crystal, space group, method, R(450 nm) [%]
Fe2Ga2Se5, #164, ML-r2SCAN+rVV10, 31.8
La3Co2, #167, ML-r2SCAN, 59.5
SrAl7Zn3CoAg2, #99, ML-r2SCAN, 60.0
BaAuCuAl5, Imm2, ML-r2SCAN, 63.6
Mg4Al2Ga2Cu2Ni2Pd, #186, ML-r2SCAN, 58.0
In3CuAl4, I4/mmm, ML-r2SCAN, 87.0
CaNi5Ga7, Imm2, ML-r2SCAN, 48.2
ScTiNi4Ga2, P-6m2, ML-r2SCAN, 50.8
NbCo4Sn, #216, ML-r2SCAN, 57.2
LaNiIrGaGe, #129, ML-r2SCAN, 46.6
LaZrGa, Pnma, ML-r2SCAN, 53.8
Zr3Cu4, #139, ML-r2SCAN, 54.4
Zn7Ni8GePt8Rh8, R3m, ML-r2SCAN, 59.5
Ba2Ca4Pt, #139, ML-r2SCAN, 46.8
BaScNiCu2, #119, ML-r2SCAN, 49.3
CuAg, #141, ML-r2SCAN, 60.6
TiNi3Al2, #164, ML-r2SCAN, 47.8
La6Ca13Cd4, Im-3m, ML-r2SCAN, 56.8
CaSr2Cu, #123, ML-r2SCAN, 48.7
Ba2Pt2Mg, #119, ML-r2SCAN, 40.2
TiW2Se2S4, #156, ML-r2SCAN+rVV10, 37.6
La14TaMn7AlCu9, #99, ML-r2SCAN, 53.4
Ti3NbPd12, #123, ML-r2SCAN, 63.5
Ag2PbSb, #115, ML-r2SCAN, 59.2
YMgGePt5, #71, ML-r2SCAN, 54.5
Ca3Pd2Sn3, #12, ML-r2SCAN, 48.5
Ba4Zr4Ga7Ag7, #47, ML-r2SCAN, 48.4
Ga2ZrAl, #166, ML-r2SCAN, 55.5
Sr2Pd4Ag3Pt, #115, ML-r2SCAN, 49.4
Nb2Ga2Ge, #127, ML-r2SCAN, 49.5
Sc2Ni3CuGa4, #115, ML-r2SCAN, 47.3
BaIr2Si2, P21/c, ML-r2SCAN, 41.9